Neural-network predictions for real and hypothetical materials (not first-principles results).

| formula | space group | method | shear modulus [GPa] |
|---|---|---|---|
| TaMoC | #156 | ML-r²SCAN | 154 |